Rough figures, taken from calculations and perturbed at random

approximate r²SCAN run on rock-salt titanium(III) nitride, Ti-vacancy-assisted migration of Ti-site Ni finished: 3D migration barrier = 2.7 eV
approximate HSE run on zinc-blende gallium monophosphide, Mg(Ga)-Cd(Ga) finished: complex binding energy for (Cd(Ga)-Mg(Ga)) (q = 0) formed from Cd(Ga) (q = -1) + Mg(Ga) (q = -1) + 2 h⁺ (isolated defects minus complex) = 0.21 eV
approximate HSE run on alpha-quartz SiO2 (P3221), Mg on Si's site next to S on O's site (remark: the host may rearrange around Mg_Si(+1); a lower state of Mg_Si(+1) may be missing) finished: complex binding energy for (Mg(Si)-S(O)) (q = +2) formed from Mg(Si) (q = +1) + S(O) (q = +1) (isolated defects minus complex) = 5.88 eV
approximate r²SCAN run on ZnSe (F-43m), Sb migration by the interstitial mechanism, zinc-blende, charge +3 finished: 3D migration barrier = 0.08 eV
approximate HSE run on cubic carbon (C) (Fd-3m), H(i)-Va(C) finished: ε(2-/-) − E_v = 5.36 eV
approximate HSE run on alpha-Al2O3 (R-3c), Cl on O's site next to Cl on O's site finished: complex binding energy for E_F at the VBM (isolated defects minus complex) = -0.05 eV
approximate r²SCAN run on InGaZnO4 (P2/m), Br migration by the interstitial mechanism, ordered crystalline, charge -1 (remark: r2SCAN's barrier changed by -0.40 eV from the smaller supercell to the larger, so it may not be converged in the cell's size; In r2SCAN another form that isn't compact lies up to 0.2 eV below the one that the barrier counts from) finished: migration energy along [0 1 0] = 1.35 eV
approximate HSE run on cubic yttrium(III) oxide (Ia-3), N(O)-Ca(Y) finished: ε(2+/3+) − E_v = 1.63 eV